Calculated results with some random noise added

silicon, gold atom occupying a silicon site next to interstitial iron | approximate HSE06 | binding energy (positive if they attract) (Fermi level at the conduction band's bottom): 0.69 eV
3C-SiC (space group F-43m), B_Si-C_Si pair | approximate HSE06 | complex binding energy, B_Si(0) + C_Si(0) → B_Si–C_Si(0): 0.71 eV
monoclinic HfO2, one Zr atom in place of a host Hf atom as a nearest neighbour of La occupying one Hf site | approximate HSE06 | pair binding energy for a Fermi level at mid-gap: 0.12 eV
wurtzite GaN, interstitial N atom paired with a single Ge atom replacing Ga at nearest-neighbour distance | approximate HSE06 | energy gain upon Ge_Ga(+1) + N_i(+1) → Ge_Ga–N_i(+2): -0.49 eV
quartz-type GeO2, nearest-neighbour pair of Y occupying one Ge site and F on the O sublattice | approximate HSE06 (remark: Y_Ge can rearrange into a lower defect) | binding energy, neutral complex from neutral partners: 5.29 eV
zinc-blende ZnSe, vacancy of Se next to interstitial H | approximate HSE06 | binding energy evaluated at the valence band's top: -0.17 eV
rock-salt MgO, Ga_Mg-Ti_Mg pair | approximate HSE06 | binding energy when E_F lies at the conduction band's bottom: 0.11 eV
diamond (C), Si on C's site next to Sn on C's site | approximate HSE06 | charge-conserving binding energy for Si_C(0) + Sn_C(0) → Si_C–Sn_C(0): -3 eV
rutile SnO2, Ga on Sn's site next to interstitial H | approximate HSE06 | equilibrium binding energy at the valence band's top: 0.33 eV
hafnon, HfSiO4, Al at a Si site next to Y substituting for Hf | approximate HSE06 | neutral-state association energy: 0.38 eV
fluorite CaF2, nearest-neighbor pair of yttrium at a calcium site and substitutional lanthanum on the calcium sublattice | approximate HSE06 (remark: the host may rearrange around La_Ca–Y_Ca(-1); the host may rearrange around Y_Ca(-1)) | binding energy (attraction positive) for La_Ca(0) + Y_Ca(-1) → La_Ca–Y_Ca(-1): 1.19 eV
InGaZnO4 (space group P2/m), complex of a vacancy on the indium site and interstitial hydrogen, an ordered alloy | approximate HSE06 (remark: the host may rearrange around v_In–H_i(0); the host may rearrange around v_In(0)) | neutral-state association energy: 3.27 eV
monoclinic ZrO2, nearest-neighbor pair of Si in place of one Zr atom and substitutional Al on the Zr sublattice | approximate HSE06 | E_B (neutral): 0.91 eV
zinc-blende BAs, first-neighbour pair formed by C substituting for As and the As_B substitutional defect | approximate HSE06 (remark: As_B–C_As(+1) can rearrange into a lower defect; As_B–C_As can rearrange into a lower defect) | complex binding energy, As_B(+2) + C_As(-1) → As_B–C_As(+1): 1.82 eV
rhombohedral LaAlO3, complex of Mg substituting for Al and the O vacancy | approximate HSE06 | binding energy (attraction positive) for Mg_Al(0) + v_O(+2) → Mg_Al–v_O(+2): 0.16 eV
diamond-cubic Ge (space group Fd-3m), nearest-neighbor pair of Si substituting for Ge and Sb replacing a Ge atom | approximate HSE06 | neutral-state association energy: -0.3 eV
anatase TiO2, Y substituting for Ti as a nearest neighbour of substitutional Y on the Ti site | approximate HSE06 | binding energy of the complex formed via Y_Ti(-1) + Y_Ti(-1) → Y_Ti–Y_Ti(-2): 0.02 eV
cubic Sc2O3, Al_Sc-H_i pair | approximate HSE06 | binding energy evaluated at the host's own trapped hole's level: -0.11 eV
Si2N2O (space group Cmc21), vacancy of O next to interstitial H | approximate HSE06 | binding energy (positive if they attract) (v_O(0) + H_i(-1) → v_O–H_i(-1)): 0.81 eV
wurtzite BeO (space group P63mc), first-neighbour pair formed by Li occupying one Be site and the V_Be defect | approximate HSE06 (remark: Li_Be–v_Be(+2) can rearrange into a lower defect; the host may rearrange around Li_Be–v_Be(+2); Li_Be–v_Be can rearrange into a lower defect) | binding energy of the complex formed via Li_Be(+1) + v_Be(+1) → Li_Be–v_Be(+2): 0.33 eV
corundum (Al2O3), Ge_Al-Hf_Al pair | approximate HSE06 | binding energy in the neutral charge state: 3.17 eV
β-Ga2O3, Ti on Ga's site next to Zn on Ga's site | approximate HSE06 | binding energy (positive if they attract) (Ti_Ga(0) + Zn_Ga(-1) → Ti_Ga–Zn_Ga(-1)): 0.31 eV
tungstenite (WS2) (space group P63/mmc), C_S-H_i pair | approximate HSE06 | fixed-charge binding energy for C_S(-1) + H_i(0) → C_S–H_i(-1): 4.48 eV
wurtzite AlN, Be on Al's site next to interstitial H | approximate HSE06 | binding energy of the pair in charge state 0: 1.87 eV